# Properties predicted by machine learning for real and hypothetical materials

amorphous Al42S24Te34 was studied in ML-r2SCAN with HSE06's shift (remark: a learned potential made the glass; this method failed a lab check), where its predicted Tauc-plot optical bandgap equals 1.72 eV. non-crystalline Ga0.59Al0.25K0.16O1.34 was studied in ML-r2SCAN with HSE06's shift (remark: a learned potential made the glass; this method failed a lab check), where its predicted Tauc-plot optical bandgap equals 3.75 eV. Within ML-r2SCAN with HSE06's shift, non-crystalline La0.27Se0.73 (remark: a learned potential made the glass; this method failed a lab check) is found to have a predicted Tauc-plot optical bandgap of 1.95 eV. non-crystalline Ga0.61In0.07Se0.32 was studied in ML-r2SCAN with HSE06's shift (remark: a learned potential made the glass; this method failed a lab check), where its predicted Tauc-plot optical bandgap equals 0.79 eV. Within ML-r2SCAN with HSE06's shift, non-crystalline Zr0.38La0.36Pb0.26O1.56 (remark: a learned potential made the glass; this method failed a lab check) is found to have a predicted Tauc-plot optical bandgap of 3.37 eV. amorphous Sb44Te33Se23 was studied in ML-r2SCAN with HSE06's shift (remark: a learned potential made the glass; this method failed a lab check), where its predicted Tauc-plot optical bandgap equals 0.78 eV. non-crystalline Ba0.27As0.22Sb0.21Se0.3 was studied in ML-r2SCAN with HSE06's shift (remark: a learned potential made the glass; this method failed a lab check), where its predicted Tauc-plot optical bandgap equals 1.42 eV. non-crystalline Ge0.09Te0.4S0.51 was studied in ML-r2SCAN with HSE06's shift (remark: a learned potential made the glass; this method failed a lab check), where its predicted Tauc-plot optical bandgap equals 0.89 eV. Within ML-r2SCAN with HSE06's shift, non-crystalline Ge0.14P0.07Se0.5S0.29 (remark: a learned potential made the glass; this method failed a lab check) is found to have a predicted Tauc-plot optical bandgap of 1.88 eV. Within ML-r2SCAN with HSE06's shift, non-crystalline Y0.65Ta0.26Al0.09O1.76 (remark: a learned potential made the glass; this method failed a lab check) is found to have a predicted Tauc-plot optical bandgap of 5.13 eV. non-crystalline silicon aluminum boron oxynitride (Al/(Si+Al+B) = 0.24, B/(Si+Al+B) = 0.08, N/(N+O) = 0.41) was studied in ML-r2SCAN with HSE06's shift (remark: a learned potential made the glass; this method failed a lab check), where its predicted Tauc-plot optical bandgap equals 5.33 eV. non-crystalline silicon calcium titanium oxynitride (Ca/(Si+Ca+Ti) = 0.13, Ti/(Si+Ca+Ti) = 0.13, N/(N+O) = 0.22) was studied in ML-r2SCAN with HSE06's shift (remark: a learned potential made the glass; this method failed a lab check), where its predicted Tauc-plot optical bandgap equals 3.98 eV. amorphous Si78Zn13Ge9 oxide was studied in ML-r2SCAN with HSE06's shift (remark: a learned potential made the glass; this method failed a lab check), where its predicted Tauc-plot optical bandgap equals 5.53 eV. amorphous ZrO2-TiO2-Al2O3 (molar ratio 92.9:5.1:2) was studied in ML-r2SCAN with HSE06's shift (remark: a learned potential made the glass; this method failed a lab check), where its predicted Tauc-plot optical bandgap equals 4.75 eV. non-crystalline Ta0.84Te0.13Si0.03O2.42 was studied in ML-r2SCAN with HSE06's shift (remark: a learned potential made the glass; this method failed a lab check), where its predicted Tauc-plot optical bandgap equals 4.47 eV. Within ML-r2SCAN with HSE06's shift, non-crystalline Al16.2Si14.1Ta4.9O64.8 (remark: a learned potential made the glass; this method failed a lab check) is found to have a predicted Tauc-plot optical bandgap of 5.33 eV. non-crystalline W0.9Sc0.06Ti0.04O2.87 was studied in ML-r2SCAN with HSE06's shift (remark: a learned potential made the glass; this method failed a lab check), where its predicted Tauc-plot optical bandgap equals 4.01 eV. non-crystalline In0.22Ge0.21Te0.57 was studied in ML-r2SCAN with HSE06's shift (remark: a learned potential made the glass; this method failed a lab check), where its predicted Tauc-plot optical bandgap equals 0.60 eV. Within ML-r2SCAN with HSE06's shift, amorphous Ge22P18Te48Se12 (remark: a learned potential made the glass; this method failed a lab check) is found to have a predicted Tauc-plot optical bandgap of 0.64 eV. non-crystalline hafnium tantalum oxynitride (Ta/(Hf+Ta) = 0.46, N/(N+O) = 0.65) was studied in ML-r2SCAN with HSE06's shift (remark: a learned potential made the glass; this method failed a lab check), where its predicted Tauc-plot optical bandgap equals 2.98 eV. non-crystalline Ge0.72Si0.28O2 was studied in ML-r2SCAN with HSE06's shift (remark: a learned potential made the glass; this method failed a lab check), where its predicted Tauc-plot optical bandgap equals 5.26 eV. non-crystalline Sb0.07Te0.3Se0.63 was studied in ML-r2SCAN with HSE06's shift (remark: a learned potential made the glass; this method failed a lab check), where its predicted Tauc-plot optical bandgap equals 0.84 eV. non-crystalline zirconium sodium lanthanum oxynitride (Na/(Zr+Na+La) = 0.25, La/(Zr+Na+La) = 0.25, N/(N+O) = 0.4) was studied in ML-r2SCAN with HSE06's shift (remark: a learned potential made the glass; this method failed a lab check), where its predicted Tauc-plot optical bandgap equals 3.15 eV. Within ML-r2SCAN with HSE06's shift, non-crystalline hafnium aluminum oxynitride (Al/(Hf+Al) = 0.38, N/(N+O) = 0.17) (remark: a learned potential made the glass; this method failed a lab check) is found to have a predicted Tauc-plot optical bandgap of 4.29 eV. Within ML-r2SCAN with HSE06's shift, non-crystalline Si0.63Mg0.25B0.12O1.69 (remark: a learned potential made the glass; this method failed a lab check) is found to have a predicted Tauc-plot optical bandgap of 6.59 eV. Within ML-r2SCAN with HSE06's shift, non-crystalline Sn0.64Zn0.21Na0.15O1.565 (remark: a learned potential made the glass; this method failed a lab check) is found to have a predicted Tauc-plot optical bandgap of 2.31 eV. non-crystalline B0.11Se0.89 was studied in ML-r2SCAN with HSE06's shift (remark: a learned potential made the glass; this method failed a lab check), where its predicted Tauc-plot optical bandgap equals 1.54 eV. Within ML-r2SCAN with HSE06's shift, amorphous Hf63Al25Sc12 oxide (remark: a learned potential made the glass; this method failed a lab check) is found to have a predicted Tauc-plot optical bandgap of 5.59 eV. non-crystalline lanthanum aluminum oxynitride (Al/(La+Al) = 0.23, N/(N+O) = 0.6) was studied in ML-r2SCAN with HSE06's shift (remark: a learned potential made the glass; this method failed a lab check), where its predicted Tauc-plot optical bandgap equals 2.75 eV. Within ML-r2SCAN with HSE06's shift, amorphous Te41La31Bi15W13 oxide (remark: a learned potential made the glass; this method failed a lab check) is found to have a predicted Tauc-plot optical bandgap of 3.76 eV. non-crystalline Ga0.33S0.67 was studied in ML-r2SCAN with HSE06's shift (remark: a learned potential made the glass; this method failed a lab check), where its predicted Tauc-plot optical bandgap equals 2.45 eV. non-crystalline Ge0.53Te0.47 was studied in ML-r2SCAN with HSE06's shift (remark: a learned potential made the glass; this method failed a lab check), where its predicted Tauc-plot optical bandgap equals 0.34 eV.